1. amorphous Te48Nb36Hf16 oxide: ML-r2SCAN+rVV10 (remark: a learned potential made the glass) density 5.57 g/cm³
2. amorphous B14Co59Ta27: ML-r2SCAN meta-GGA (remark: a learned potential made the glass) density 11.98 g/cm³
3. amorphous Ga18Ge71Te11: ML-r2SCAN+rVV10 (remark: a learned potential made the glass) density 5.37 g/cm³
4. amorphous As15Ge44Se41: ML-r2SCAN+rVV10 (remark: a learned potential made the glass) density 4.77 g/cm³
5. amorphous Mg20Sb29Se34Te17: ML-r2SCAN+rVV10 (remark: a learned potential made the glass) density 5.03 g/cm³
6. amorphous Ge22S64Te14: ML-r2SCAN+rVV10 (remark: a learned potential made the glass) density 3.08 g/cm³
7. amorphous Si55Ba29Ge11B5 oxide: ML-r2SCAN+rVV10 (remark: a learned potential made the glass) density 3.60 g/cm³
8. amorphous Ga0.96La0.04O1.5: ML-r2SCAN+rVV10 (remark: a learned potential made the glass) density 5.30 g/cm³
9. amorphous Hf0.28La0.26Pb0.23Al0.23OxNy (N/(N+O) = 0.09): ML-r2SCAN+rVV10 (remark: a learned potential made the glass) density 7.17 g/cm³
10. amorphous Ge7Mg29Se48Te16: ML-r2SCAN+rVV10 (remark: a learned potential made the glass) density 4.34 g/cm³
11. amorphous Si0.73Mg0.21B0.06O1.76: ML-r2SCAN+rVV10 (remark: a learned potential made the glass) density 2.38 g/cm³
12. amorphous Y47W30Al23 oxide: ML-r2SCAN+rVV10 (remark: a learned potential made the glass) density 5.52 g/cm³
13. amorphous Sn0.7Mg0.19In0.08W0.03O1.8: ML-r2SCAN+rVV10 (remark: a learned potential made the glass) density 6.19 g/cm³
14. amorphous Ge13S27Te60: ML-r2SCAN+rVV10 (remark: a learned potential made the glass) density 4.77 g/cm³
15. amorphous B30Ga62Mo8: ML-r2SCAN meta-GGA (remark: a learned potential made the glass) density 6.15 g/cm³
16. amorphous Hf0.85Y0.15O1.925: ML-r2SCAN+rVV10 (remark: a learned potential made the glass) density 8.91 g/cm³
17. amorphous Ge11Sn35Te54: ML-r2SCAN+rVV10 (remark: a learned potential made the glass) density 5.84 g/cm³
18. amorphous B13Ga9Se26Te52: ML-r2SCAN+rVV10 (remark: a learned potential made the glass) density 4.95 g/cm³
19. amorphous Hf0.8Si0.12Zr0.08O2: ML-r2SCAN+rVV10 (remark: a learned potential made the glass) density 8.32 g/cm³
20. amorphous Al0.56In0.33W0.11O1.665: ML-r2SCAN+rVV10 (remark: a learned potential made the glass) density 5.11 g/cm³
21. amorphous Al0.64Y0.36O1.5: ML-r2SCAN+rVV10 (remark: a learned potential made the glass) density 3.97 g/cm³
22. amorphous Se34In66: ML-r2SCAN+rVV10 (remark: a learned potential made the glass) density 6.13 g/cm³
23. amorphous B0.66Ga0.26Hf0.08O1.54: ML-r2SCAN+rVV10 (remark: a learned potential made the glass) density 3.43 g/cm³
24. amorphous Al0.53B0.34P0.13O1.63: ML-r2SCAN+rVV10 (remark: a learned potential made the glass) density 2.55 g/cm³
25. amorphous Si0.44Ba0.4B0.16O1.52: ML-r2SCAN+rVV10 (remark: a learned potential made the glass) density 3.92 g/cm³
26. amorphous P24Si8Ta68: ML-r2SCAN meta-GGA (remark: a learned potential made the glass) density 13.46 g/cm³
27. amorphous Co72B14Y14: ML-r2SCAN meta-GGA (remark: a learned potential made the glass) density 7.40 g/cm³
28. amorphous Mg52Pb48 oxide: ML-r2SCAN+rVV10 (remark: a learned potential made the glass) density 6.43 g/cm³
29. amorphous Ag93Sb7: ML-r2SCAN+rVV10 (remark: a learned potential made the glass) density 8.65 g/cm³
30. amorphous Fe78Ni4P14Zr4: ML-r2SCAN meta-GGA (remark: a learned potential made the glass) density 7.29 g/cm³
31. amorphous Zr0.7Hf0.19Y0.11OxNy (N/(N+O) = 0.6): ML-r2SCAN+rVV10 (remark: a learned potential made the glass) density 6.36 g/cm³
32. amorphous Te76Ca24 oxide: ML-r2SCAN+rVV10 (remark: a learned potential made the glass) density 5.05 g/cm³